Crystal & Symmetry & Method & Shear modulus [GPa] \\
\hline
Hf₂Sc₂AlVGa₄ & #148 & ML-r²SCAN & 66 \\